Task: estimate the ML-r2SCAN+rVV10 with HSE06 band edges result for an In (101) contact to monolayer GaTe (remark: this method failed a lab check).
Answer: n-SBH 0.41 eV

Q: What does ML-r2SCAN+rVV10 with HSE06 band edges give for a Sn (101) contact to monolayer PtSe$_{2}$ (remark: this method failed a lab check)?
A: The n-SBH is 0.73 eV.

Q: What does ML-r2SCAN+rVV10 with HSE06 band edges give for monolayer WS2 on TiN(100) (remark: this method failed a lab check)?
A: The n-SBH is 0.12 eV.

Task: estimate the ML-r2SCAN+rVV10 with HSE06 band edges result for a Cr (100) contact to monolayer WS$_{2}$ (remark: this method failed a lab check).
Answer: n-SBH 0.81 eV

Task: estimate the ML-r2SCAN+rVV10 with HSE06 band edges result for monolayer HfSe2 on ZrTe2 (remark: this method failed a lab check).
Answer: n-SBH 0.31 eV

Q: What does ML-r2SCAN+rVV10 with HSE06 band edges give for a Pd (100) contact to monolayer GeS (remark: this method failed a lab check)?
A: The n-SBH is 0.99 eV.

Task: estimate the ML-r2SCAN+rVV10 with HSE06 band edges result for monolayer Sb2Te3 on Ru(11-20) (remark: this method failed a lab check).
Answer: n-SBH -0.09 eV

Task: estimate the ML-r2SCAN+rVV10 with HSE06 band edges result for a Tl (0001) contact to monolayer ZrS$_{2}$ (remark: this method failed a lab check).
Answer: n-SBH 0.28 eV

Task: estimate the ML-r2SCAN+rVV10 with HSE06 band edges result for a TaSe$_{2}$ contact to monolayer WSi$_{2}$N$_{4}$ (remark: this method failed a lab check).
Answer: n-SBH 2.33 eV

Q: What does ML-r2SCAN+rVV10 with HSE06 band edges give for a ZrSiS contact to monolayer WSe$_{2}$ (remark: this method failed a lab check)?
A: The n-SBH is 1.35 eV.

Task: estimate the ML-r2SCAN+rVV10 with HSE06 band edges result for a Rh (100) contact to monolayer MoSe$_{2}$ (remark: this method failed a lab check).
Answer: n-SBH 0.90 eV

Task: estimate the ML-r2SCAN+rVV10 with HSE06 band edges result for monolayer WSSe (S side down) on HfSiS (remark: this method failed a lab check).
Answer: n-SBH 0.79 eV

Task: estimate the ML-r2SCAN+rVV10 with HSE06 band edges result for a Ti$_{3}$C$_{2}$Cl$_{2}$ contact to monolayer α-In$_{2}$Se$_{3}$ (tetrahedral In down) (remark: this method failed a lab check).
Answer: n-SBH 0.59 eV

Task: estimate the ML-r2SCAN+rVV10 with HSE06 band edges result for monolayer PdS2 on Zn(10-10) (remark: this method failed a lab check).
Answer: n-SBH 0.53 eV

Task: estimate the ML-r2SCAN+rVV10 with HSE06 band edges result for a Ni (111) contact to monolayer MoTe$_{2}$ (remark: this method failed a lab check).
Answer: n-SBH 0.71 eV

Q: What does ML-r2SCAN+rVV10 with HSE06 band edges give for monolayer phosphorene on Bi(01-12) (remark: this method failed a lab check)?
A: The n-SBH is 0.48 eV.